Predictions of a model fitted to DFT for possibly hypothetical materials (not simulated directly).

When amorphous As71La11Ti11Pb7 oxide is calculated with ML-DFT (r2SCAN) (remark: a learned potential made the glass), the zero-frequency dielectric constant is 12.6. When KIn3Se4 (potassium indium selenide) (I422) is calculated with ML-r2SCAN+rVV10, the incompressibility is 26.8 GPa. We ran ML-DFT (r2SCAN) on NdS9Sc2Si2 (P-1) and found that its CBM effective mass is 3.8 m₀. When Pmn21 Cu2ZnSiS4(110) on C2/c VS4(010) is calculated with ML-r2SCAN+rVV10 with HSE06 band edges, the ΔE_v (Cu2ZnSiS4 relative to VS4) is 0.18 eV. When C10H12Sn2O16 (P2_1/c) is calculated with ML-r2SCAN+rVV10, the hole eff. mass is 6.1 m₀. When a Ti3Al(10-10) contact to MgSe2(110) is calculated with ML-r2SCAN+rVV10 with HSE06 band edges (remark: this method failed a lab check), the E_c − E_F at the interface is 0.95 eV. We ran ML-r2SCAN+rVV10 on R-3m NaYS2(10-14) on C2/m CuNbO3(110) (remark: this method failed a lab check) and found that its work of interfacial separation is 0.88 J m⁻². When AlAs2LaO8 (I-4) is calculated with ML-DFT (r2SCAN) (remark: without LO-TO splitting), the ω_max(Γ) is 889 cm^-1. When NiSn2F6 (nickel tin fluoride) (Pa-3) is calculated with ML-r2SCAN+U, the shear elastic modulus is 14.0 GPa. When intermetallic Zr2Cr3Ru (Cmcm) is calculated with ML-DFT (r2SCAN), the enthalpy of formation is -0.09 eV atom⁻¹. When the Ba–Au exchange defect in intermetallic Ba6PdAu (R-3) (charge: 0) is calculated with ML-DFT (r2SCAN), the ΔE for site exchange of a nearby atom pair is 2.01 eV. We ran ML-hybrid DFT (HSE06) on BaSrYNbO6 (P-1) and found that its estimated band gap E_g is 4.67 eV.